Surrogate-model predictions

ML-predicted r²SCAN+rVV10 predicts that LaB6(111) with a Mo2GaC(0001) overlayer has a separation work of 4.22 J/m^2.
ML-predicted r²SCAN+rVV10 gives Zr2Se(010) with a Mg(0001) overlayer a separation work of 1.61 J/m^2.
ML-predicted r²SCAN+rVV10 predicts that TiTc(110) with a LaRh2(110) overlayer has a separation work of 3.94 J/m^2.
ML-predicted r²SCAN+rVV10 predicts that Y2C(10-14) with a Ta2N(10-10) overlayer has a separation work of 2.53 J/m^2.